Estimates, from a fitted model

ML-estimated average atomic volume [Å³]
CaGeBe3 14.4
intermetallic SrCd₀.₉Mg₀.₁ 34
Ce₁₀Ge₈O₃ 23
BaHoFeAuO5 13.8
intermetallic GaMnRh₂ 13.8
RbGe₇IP₂ 26
HgBi₆S₈I₄ 29
Ta₆CdHg₄Br₄C₆S₆ 19.6
BiSnBO4 [Pnma] 13.8
BH₇Si₄N₂O₂F₂ 11.9
BaSrAsSe₃F 27
Na3Sb2N2O6Cl7 [C2/m] 20
SrAg₂SnSe₄ (strontium silver tin selenide) 27
CsSbSO₄In₂ 20
H4S3Cu2CNO 13.6
SSnP 23
LiSe₃Bi₂I 28
Rb₂HgPdCl₆ (rubidium mercury palladium chloride) 28
Ba0.43Sr0.57TiO3 12.3
Si(CdS2)2 23
Ba3DyP2O9 15.2
Ca₃DyIr₂O₉ (calcium dysprosium iridium oxide) 12.4
GaTm₃(BO₃)₄ 10.3
BaVZnC₂O₉ 12.9
AgBiS8W2 22
AsClO 22
AlBi₂Te₂BrF₄ 22
NbP₂H₄Br₄O₂ 19.8
LaCu₁₇Ge₅ (lanthanum copper germanide) 13.5
Ag₂KCrCl₆ (silver potassium chromium chloride) 24
intermetallic Ta₂Pt 17.0
NaMnC₅O₅ 13.3